The numbers that follow are not calculations or measurements: all are machine-learned estimates of what the specified method would give. Some random noise has been added.

In the ML-predicted hybrid DFT (HSE06) description of an extra Ta atom between lattice sites attached to a complex of one vacancy and one Ga on adjoining lattice sites in Si, the interstitial trapping energy (energy before capture minus energy after, neutral charge states throughout) is 3.4 eV.
When the Mo interstitial trapped by the Te2V complex in diamond cubic Si (Fd-3m) is treated with ML-predicted hybrid DFT (HSE06), the sequential binding energy (energy with which the preformed neutral cluster holds one further neutral interstitial) is 2.2 eV.
ML-predicted hybrid DFT (HSE06) | the Cr_i-Sr_Si complex in diamond cubic Si (Fd-3m) | E_b (neutral pair from neutral constituents, positive if bound) | 1.86 eV
Here the stepwise interstitial binding energy for the O_i defect trapped by the dopant-decorated vacancy SiV in α-germanium (remark: all defects neutral) is given by ML-predicted hybrid DFT (HSE06) as 2.7 eV.
Note on the Pt$_\text{Ge}$–Ru$_\text{Si}$ pair in zinc-blende SiGe (an ordered alloy): binding energy of the complex (energy released on pairing) for neutral defects with ML-predicted hybrid DFT (HSE06) is about 0.30 eV.
For one Ag atom in an interstitial position bound to the vacancy-centred ZnV cluster in diamond-cubic germanium (remark: all defects neutral), the interstitial trapping energy at the ML-predicted hybrid DFT (HSE06) level of theory is about 3.1 eV.
Turning to a complex of interstitial Al and interstitial Ta in zincblende SiGe (F-43m, No. 216, ordered alloy phase), the ML-predicted hybrid DFT (HSE06) binding energy E<sub>b</sub> (positive means attraction) for neutral defects amounts to about 1.0 eV.
We consider a vacancy with one Te and one Ge on neighbouring lattice sites in diamond cubic silicon, for which the ML-predicted hybrid DFT (HSE06) total complex binding energy (summed formation energies of the neutral constituents minus that of the neutral cluster) is about 3.5 eV.
Applied to the defect in diamond cubic silicon made by adding an interstitial vanadium atom to a monovacancy with one C substituted in its first shell, ML-predicted hybrid DFT (HSE06) gives the attachment energy (one extra neutral interstitial joining a neutral cluster, positive if bound) as 4.1 eV.
As for one Ni atom in an interstitial position bound to a dopant-vacancy complex of composition SeV in elemental silicon, the trap binding energy (last interstitial only, all species neutral, positive if trapped) with ML-predicted hybrid DFT (HSE06) comes out at about 2.97 eV.
For a system consisting of a vacancy decorated with two Te on adjacent substitutional sites in elemental silicon after capturing an extra Ru atom between lattice sites, the ML-predicted hybrid DFT (HSE06) attachment energy (one extra neutral interstitial joining a neutral cluster, positive if bound) is 2.0 eV.
At the ML-predicted hybrid DFT (HSE06) level, the binding energy (positive if they attract) (between neutral defects) for a substitutional W atom adjacent to a substitutional Pd atom in diamond cubic silicon is 0.6 eV.
In the case of a pair made of a Br substitutional on Ge and a Ru substitutional on Ge in zinc-blende SiGe (F$\bar{4}$3m, ordered alloy phase), the binding energy (neutral defects, energy released on pairing) from ML-predicted hybrid DFT (HSE06) is 1.5 eV.
For a system consisting of Pd on Si's site next to interstitial S in diamond cubic Si (Fd-3m), the ML-predicted hybrid DFT (HSE06) association energy for neutral pair from neutral constituents (energy cost of separating the pair) is 1.6 eV.
